Estimated by a model fitted to DFT

CuZn (110) on a LaInO₃ (100) (orthorhombic perovskite structure) substrate
functional: ML-r²SCAN+rVV10
remark: this method failed a lab check: a work of adhesion's change between two substrates
work of separation W_sep: 1.2 J m-2

SrN₂O₆ (100)/Cu₂HgGeS₄ (001) stack
functional: ML-r²SCAN+rVV10
work of separation W_sep: 0.3 J m-2

Ge (111)/Rb₂PtCl₆ (111) stack
functional: ML-r²SCAN+rVV10
work of separation W_sep: 0.5 J m-2

Ir₂P (111)/TiSe (101̄0) stack
functional: ML-r²SCAN+rVV10
work of separation W_sep: 2.3 J m-2

Pd₂Si (0001)/hexagonal GaN (0001)A stack
functional: ML-r²SCAN+rVV10
remark: this method failed a lab check: work of separation
work of separation W_sep: 2.9 J m-2

Ca₄Bi₂O (001)/GeSe (100) stack
functional: ML-r²SCAN+rVV10
work of separation W_sep: 0.7 J m-2

I41/amd MoB(001) on R-3m NaScO2(10-14)
functional: ML-r²SCAN+rVV10
remark: this method failed a lab check: work of separation
work of separation W_sep: 1.6 J m-2

NdGa₂ (0001)/Cu (100) stack
functional: ML-r²SCAN+rVV10
work of separation W_sep: 2.7 J m-2

R-3m Ba3Nb2O8(01-12) on R-3m NaHoS2(10-14)
functional: ML-r²SCAN+rVV10
work of separation W_sep: 0.8 J m-2

Zr₅Ge₃ (0001)/V (111) stack
functional: ML-r²SCAN+rVV10
work of separation W_sep: 3.8 J m-2

monoclinic MoO₂ (101̄)/Pd (110) stack
functional: ML-r²SCAN+rVV10
work of separation W_sep: 1.8 J m-2

Nb (110)/CuInSe₂ (103) stack
functional: ML-r²SCAN+rVV10
remark: this method failed a lab check: work of separation
work of separation W_sep: 2.8 J m-2

PdGa (100)/V₃B₄ (001) stack
functional: ML-r²SCAN+rVV10
work of separation W_sep: 3.5 J m-2

PtSi (100)/Cu₂SnTe₃ (010) stack
functional: ML-r²SCAN+rVV10
work of separation W_sep: 1.3 J m-2

NiB (010)/TiAlN₂ (001) [rock salt (100)] stack
functional: ML-r²SCAN+rVV10
work of separation W_sep: 3.6 J m-2

R-3m PdCoO2(0001) on R-3m KErTe2(10-14)
functional: ML-r²SCAN+rVV10
remark: this method failed a lab check: work of separation
work of separation W_sep: 2.3 J m-2